| crystal | space group | functional | predicted band gap [eV] |
|---|---|---|---|
| K6Na9Mo5P5O15 | Cm | ML-HSE06 hybrid DFT | 2.12 |